Formula & Space group & Case & Theory & Remark & Result \\
\hline
RhMn₄V₅ & P4/mmm, No. 123 & - & ML-r2SCAN meta-GGA & - & bulk modulus B0 105 GPa \\
barium orthostannate & I4/mmm, No. 139 & neutral Ba vacancy (V_Ba), Ba-rich & ML-r2SCAN meta-GGA & - & formation energy 9.2 eV \\
Y₅K₃Te₃S₉ & P1̄, No. 2 & - & ML-r2SCAN and r2SCAN+rVV10 & - & static dielectric constant 13 \\
amorphous 48.9SiO₂-44.7MgO-6.4La₂O₃ (mol%) & - & - & ML-r2SCAN meta-GGA & a learned potential made the glass & estimated Eg including tail states 4.3 eV \\
NbNdCa₂O₆ & Pc, No. 7 & - & ML-r2SCAN meta-GGA & - & bulk modulus B0 138 GPa \\
CaBi2 on CdSe(0001) & - & - & ML-r2SCAN meta-GGA & - & areal energy density of the interface -1.1 J m-2 \\
SrPt(PO4)2 & C2/m & - & ML-r2SCAN meta-GGA & - & static dielectric constant 9 \\
SnZn₄Ba₂Ge₃ & P4/m, No. 83 & (120)-oriented surface & ML-r2SCAN meta-GGA & - & surface energy σ 0.7 J m-2 \\
GaZnSrBr₅ & I4₁/a, No. 88 & - & ML-r2SCAN+rVV10 and HSE06 & - & clamped-ion dielectric permittivity ε(∞) 3.7 \\
BeSi₃ gate on zirconia & - & - & ML-r2SCAN meta-GGA & a learned potential made the glass; this method failed a lab check & Φm,eff 3.7 eV \\
MoCa₃N₄ & C2, No. 5 & (221)-oriented surface & ML-r2SCAN meta-GGA & - & surface energy σ 1.0 J m-2 \\
interface between calcium (111) and aluminum nitride (101̄0) (wurtzite type) & - & - & ML-r2SCAN+rVV10 with HSE06 band edges & - & n-type Schottky barrier 2.5 eV \\